Rough figures, taken from calculations and perturbed at random

crystal, symmetry, case, functional, remark, result
β-Si3N4, -, Ge at a site normally held by Si next to P at a site normally held by Si, approximate HSE06, Ge_Si–P_Si(-3) has rearranged away from the named sites; some electrons of Ge_Si–P_Si(-3) may be the host's own, (-1/-3) level measured from the valence band maximum 4.93 eV
wurtzite ZnO, P63mc, complex of N in place of one O atom and a vacancy on the Zn site, approximate HSE06, N_O–v_Zn can rearrange into a lower defect, thermodynamic charge transition level (+1/-2) from the valence band 1.5 eV
α-Al2O3, R-3c, vacant aluminum site beside fluorine on the oxygen site, approximate HSE06, -, transition level above valence band (-1/-2) 1.57 eV
m-ZrO2, -, N_O-Nb_Zr pair, approximate HSE06, -, +3/0 ionization level above the VBM 2.16 eV
zinc-blende ZnS, -, nearest-neighbour configuration of the V_S defect and Cl at a site normally held by S, approximate HSE06, the host may rearrange around Cl_S–v_S(0), transition level above valence band (+1/0) 2.75 eV
HfSiO4, I41/amd, Al on Si's site next to Ti on Hf's site, approximate HSE06, -, -2/-3 thermodynamic level (from VBM) 6.8 eV